1. amorphous ZnO–MgO–SnO₂ (69 mol% ZnO, 22 mol% MgO, 9 mol% SnO₂): ML-r²SCAN+rVV10 (remark: a learned potential made the glass) formation energy per atom -1.8 eV per atom
2. amorphous Y59Al41 oxynitride with 67% N: ML-r²SCAN+rVV10 (remark: a learned potential made the glass) formation energy per atom -2.2 eV per atom
3. amorphous Fe₄₈Ni₃₀Ba₂₂ (at.%): ML-r2SCAN (remark: a learned potential made the glass) formation energy per atom 0.1 eV per atom
4. amorphous N34H30Si36 at 1.984 g/cm³: ML-r²SCAN+rVV10 (remark: a learned potential made the glass) formation energy per atom -0.6 eV per atom
5. amorphous Al44Co41Si15 oxide: ML-r²SCAN+rVV10 (remark: a learned potential made the glass) formation energy per atom -2.6 eV per atom
6. amorphous Si59Ca21Zr13B7 oxide: ML-r²SCAN+rVV10 (remark: a learned potential made the glass) formation energy per atom -3.1 eV per atom
7. amorphous C76O24 at 2.166 g/cm³: ML-r²SCAN+rVV10 (remark: a learned potential made the glass) formation energy per atom -0.1 eV per atom
8. amorphous Si₀.₈Al₀.₁₆Ba₀.₀₄O₀.₈₆N₀.₆₈: ML-r²SCAN+rVV10 (remark: a learned potential made the glass) formation energy per atom -2.1 eV per atom
9. amorphous Ni₅₇Fe₂₈B₁₅ (at.%): ML-r2SCAN (remark: a learned potential made the glass) formation energy per atom 0.0 eV per atom
10. amorphous W₆₀Ta₁₅B₂₅ (at.%): ML-r2SCAN (remark: a learned potential made the glass) formation energy per atom 0.1 eV per atom
11. amorphous Zr₀.₉Al₀.₁O₁.₇₅N₀.₁₃: ML-r²SCAN+rVV10 (remark: a learned potential made the glass) formation energy per atom -3.5 eV per atom
12. amorphous In₂O₃–TiO₂ (94.2 mol% In₂O₃, 5.8 mol% TiO₂): ML-r²SCAN+rVV10 (remark: a learned potential made the glass) formation energy per atom -1.8 eV per atom
13. amorphous Ta65Si29Nb6 oxide: ML-r²SCAN+rVV10 (remark: a learned potential made the glass) formation energy per atom -3.0 eV per atom
14. amorphous Mo₄₉Ti₁₀W₆B₃₅ (at.%): ML-r2SCAN (remark: a learned potential made the glass) formation energy per atom -0.1 eV per atom
15. amorphous Hf₀.₅Y₀.₅O₀.₈₆N₀.₆: ML-r²SCAN+rVV10 (remark: a learned potential made the glass) formation energy per atom -2.9 eV per atom
16. amorphous Si₄₅C₂₈N₂₇ (ρ = 2.934 g/cm³): ML-r²SCAN+rVV10 (remark: a learned potential made the glass) formation energy per atom -0.3 eV per atom
17. amorphous Al₂O₃–B₂O₃–SiO₂–K₂O (36.4 mol% Al₂O₃, 20.7 mol% B₂O₃, 34.7 mol% SiO₂, 8.3 mol% K₂O): ML-r²SCAN+rVV10 (remark: a learned potential made the glass) formation energy per atom -2.9 eV per atom
18. amorphous Mo73Bi9P10Nb8: ML-r2SCAN (remark: a learned potential made the glass) formation energy per atom 0.2 eV per atom
19. amorphous Ni51Fe27B16Y6: ML-r2SCAN (remark: a learned potential made the glass) formation energy per atom -0.1 eV per atom
20. amorphous Nb52Hf21Te27: ML-r²SCAN+rVV10 (remark: a learned potential made the glass) formation energy per atom -0.2 eV per atom
21. amorphous ZnO–HfO₂–SiO₂ (71 mol% ZnO, 17 mol% HfO₂, 12 mol% SiO₂): ML-r²SCAN+rVV10 (remark: a learned potential made the glass) formation energy per atom -2.2 eV per atom
22. amorphous Si₀.₅₈Y₀.₂₈B₀.₁₄O₀.₅N₀.₈₆: ML-r²SCAN+rVV10 (remark: a learned potential made the glass) formation energy per atom -2.0 eV per atom
23. amorphous B₆₅C₉H₉N₁₇ (ρ = 2.452 g/cm³): ML-r²SCAN+rVV10 (remark: a learned potential made the glass) formation energy per atom -0.1 eV per atom
24. amorphous Si77In9Hf8Al6 oxide: ML-r²SCAN+rVV10 (remark: a learned potential made the glass) formation energy per atom -2.9 eV per atom
25. amorphous Zn₀.₇₁Ca₀.₂₉O₀.₇N₀.₂: ML-r²SCAN+rVV10 (remark: a learned potential made the glass) formation energy per atom -1.7 eV per atom
26. amorphous In₂O₃–SnO₂–WO₃ (66.7 mol% In₂O₃, 18.3 mol% SnO₂, 15 mol% WO₃): ML-r²SCAN+rVV10 (remark: a learned potential made the glass) formation energy per atom -1.8 eV per atom
27. amorphous Hf58Al42 oxynitride with 64% N: ML-r²SCAN+rVV10 (remark: a learned potential made the glass) formation energy per atom -2.2 eV per atom
28. amorphous Hf₀.₉₁Ge₀.₀₉O₀.₅₈N₀.₉₅: ML-r²SCAN+rVV10 (remark: a learned potential made the glass) formation energy per atom -2.3 eV per atom
29. amorphous PbO–Ta₂O₅–WO₃–TeO₂ (67.8 mol% PbO, 13 mol% Ta₂O₅, 10.2 mol% WO₃, 9 mol% TeO₂): ML-r²SCAN+rVV10 (remark: a learned potential made the glass) formation energy per atom -2.0 eV per atom
30. amorphous Ta₂O₅–TeO₂ (63.9 mol% Ta₂O₅, 36.1 mol% TeO₂): ML-r²SCAN+rVV10 (remark: a learned potential made the glass) formation energy per atom -2.6 eV per atom
31. amorphous SiO₂–Al₂O₃–ZrO₂ (78 mol% SiO₂, 9.9 mol% Al₂O₃, 12.1 mol% ZrO₂): ML-r²SCAN+rVV10 (remark: a learned potential made the glass) formation energy per atom -3.1 eV per atom
32. amorphous Y₂₇C₅₀N₁₀O₁₃ (at.%, ρ = 2.592 g/cm³): ML-r²SCAN+rVV10 (remark: a learned potential made the glass) formation energy per atom -1.1 eV per atom